The reference value for the ML-estimated elastic stiffness c_13 of Mo5GeEu2 [I4/mcm] is 73 gigapascals.